Surrogate-model predictions

Formula  Theory  Remark  Result
YCuO$_2$(10$\bar{1}$0) (P6$_3$/mmc) covered by V(100) (Im$\bar{3}$m)  ML-predicted r2SCAN+rVV10  this method failed a lab check: work of separation  work per unit area to separate the interface into two free surfaces 2.03 J/m2
CoSi(110) (P2$_1$3) covered by FeNi(001) (P4/mmm)  ML-predicted r2SCAN+rVV10  -  work per unit area to separate the interface into two free surfaces 3.97 J/m2
Ag$_2$SeO$_4$(001) (Fddd) covered by Ti$_3$AlC$_2$(0001) (P6$_3$/mmc)  ML-predicted r2SCAN+rVV10  this method failed a lab check: work of separation  work per unit area to separate the interface into two free surfaces 5.9 J/m2
Nb$_2$C(01$\bar{1}$1) covered by Cr(110)  ML-predicted r2SCAN+rVV10  this method has passed no lab check, and failed one on pairs that react  reversible work per unit area to separate the interface into two free surfaces 4.08 J/m2
Sr$_2$TiO$_4$(001) covered by Al$_3$Sc(111)  ML-predicted r2SCAN+rVV10  this method failed a lab check: a work of adhesion's change between two substrates  reversible work per unit area to separate the interface into two free surfaces 0.99 J/m2
Pd$_2$Si(10$\bar{1}$1) covered by Ga(010)  ML-predicted r2SCAN+rVV10  this method has passed no lab check, and failed one on pairs that react  reversible work per unit area to separate the interface into two free surfaces 2.42 J/m2
Fm-3m CsF(100) on R-3m KLaS2(10-14)  ML-predicted r2SCAN+rVV10  -  work per unit area to separate the interface into two free surfaces 0.63 J/m2
SrRuO$_3$(100) (Pnma) covered by K(100) (Im$\bar{3}$m)  ML-predicted r2SCAN+rVV10  -  work per unit area to separate the interface into two free surfaces 1.43 J/m2
Pnma SrZnO2(001) on F-43m BeS(111)B  ML-predicted r2SCAN+rVV10  -  work per unit area to separate the interface into two free surfaces 1.71 J/m2
GaP(110) (F$\bar{4}$3m) covered by ZnSe(100) (F$\bar{4}$3m)  ML-predicted r2SCAN+rVV10  -  work per unit area to separate the interface into two free surfaces 0.86 J/m2
P42/mnm TaO2(100) on P63/mmc GaS(0001)  ML-predicted r2SCAN+rVV10  this method failed a lab check: work of separation  work per unit area to separate the interface into two free surfaces 0.2 J/m2
Pm-3m SmRh(111) on Pm-3m LaCd(111)  ML-predicted r2SCAN+rVV10  -  work per unit area to separate the interface into two free surfaces 2.81 J/m2